non-crystalline Ge0.46Si0.29Ga0.25Ox
functional: ML-r²SCAN
remark: a learned potential made the glass
static dielectric constant: 6.1